Estimates, from a fitted model

# ML-estimated volume per atom [Å³]; ML-estimated melting point T_m [K]
Ba2SrP4H6O16 = 11.87 1000
SrFe2B2O7 = 11.21 1500
ZnH9C4N3Cl2O11 = 10.55 510
Ca4LuB3O10 = 12.31 1800
NH4WIO6 = 12.49 490
V9Co2H3FO6 = 9.59 1700
CaCrMoO6 = 12.64 1500
Cr6PbHf14 = 19.32 1800